These calculated values have been blurred a little, so none is exact

approximate HSE06 run on zinc-blende CdTe (F-43m), Na-on-Cd substitution in the first coordination shell of one P atom in place of a host Te atom finished: charge-conserving binding energy for Na_Cd(-1) + P_Te(-1) → Na_Cd–P_Te(-2) = -0.35 eV
approximate HSE06 run on cubic Y2O3 (Ia-3), 1NN complex of one Zr atom in place of a host Y atom with one Hf atom in place of a host Y atom finished: binding energy when E_F lies at mid-gap = -0.57 eV
approximate HSE06 run on o-HfO2 (Pca21), Ta substituting for Hf paired with a H atom at an interstitial site (remark: some electrons of Ta_Hf–H_i(-5) may be the host's own; some electrons of Ta_Hf(-4) may be the host's own) finished: binding energy of the -5 complex = -0.05 eV
approximate HSE06 run on β-Si3N4, Hf_Si substitution beside B substituting for Si finished: binding energy with pair and constituents neutral = 0.22 eV
approximate HSE06 run on CaF2, Zn interstitial [0], fluorite-type finished: migration barrier (in all three dimensions) = 1.08 eV
approximate HSE06 run on wurtzite AlN (P63mc), Li_Al-Sc_Al complex finished: transition level above valence band (+1/0) = -0.12 eV
approximate HSE06 run on zinc-blende GaAs, In_Ga-Zn_Ga complex finished: pair binding energy for a Fermi level at the conduction band's bottom = 0.31 eV
approximate HSE06 run on rock-salt MgO, complex of an empty Mg lattice site and the Ti_Mg substitutional defect at nearest-neighbour separation finished: transition level above valence band (+2/+1) = -0.18 eV
approximate HSE06 run on beta-Ga2O3 (C2/m), nearest-neighbour configuration of Sn at a site normally held by Ga and one Ca atom in place of a host Ga atom finished: position of the +1/0 level above the VBM = 0.35 eV
approximate HSE06 run on 4H-SiC, B on Si's site next to O on C's site finished: binding energy (Fermi level at the valence band's top) = 2.31 eV
approximate HSE06 run on α-Al2O3, one Ca atom in place of a host Al atom paired with Hf at a site normally held by Al at nearest-neighbour distance finished: neutral complex dissociation energy = 6.81 eV
approximate r2SCAN run on orthorhombic YF3, Zn interstitial with charge 0 finished: kinetic barrier to long-range diffusion (along [0 1 0]) = 0.75 eV
approximate HSE06 run on α-quartz SiO2, single F interstitial and B occupying one Si site on neighbouring sites (remark: B_Si–F_i(0) can rearrange into a lower defect; B_Si–F_i can rearrange into a lower defect; F_i can rearrange into a lower defect) finished: binding energy, neutral complex from neutral partners = 2.5 eV
approximate HSE06 run on diamond (C), Ge_C-P_C complex finished: equilibrium binding energy at the conduction band's bottom = -1.98 eV
approximate HSE06 run on wurtzite GaN, nearest-neighbor pair of Ge in place of one Ga atom and a Fe_Ga substitution finished: transition level above valence band (+1/0) = 2.32 eV
approximate r2SCAN run on Cu2O (Pn-3m), interstitial He atom with charge 0, cuprite finished: long-range migration barrier (in all three dimensions) = 0.21 eV